Learned estimates of DFT results for materials that may not exist (not simulated directly).

Crystal  Symmetry  Method  Frequency of the highest phonon mode [cm^-1]
NaAgS  P4/nmm  ML-DFT-r2SCAN  298
RhGa₃O₆  Cm  ML-DFT-r2SCAN  771
ZrPtO₃  C222₁  ML-DFT-r2SCAN  739
Mn₃GeP  Pm3̄m  ML-DFT-r2SCAN  390
Ba₂GdO₆  P4₂/nmc  ML-r2SCAN+rVV10  985
LaBa₄P₁₂  Im3̄  ML-DFT-r2SCAN  440
La₃Pd₂  R3̄  ML-DFT-r2SCAN  132
RbNiVO₆  C2  ML-DFT-r2SCAN  907
Na₆ScZnF₁₁  R3̄m  ML-DFT-r2SCAN  553
Cs₉K₃Dy₄Rh₈O₃₆  P6₃/m  ML-DFT-r2SCAN  839
CaZnOS  Cmc21  ML-DFT-r2SCAN  614
Pd₃Cu  P4/mmm  ML-DFT-r2SCAN  244
ZnYLiTe₂S  Cmcm  ML-r2SCAN+rVV10  364
Lu₂GeO₄(CO₃)  P1̄  ML-DFT-r2SCAN  1512
Ba₂SiNi₄Ge₃  P6mm  ML-DFT-r2SCAN  317
InPO3  P21/c  ML-DFT-r2SCAN  1229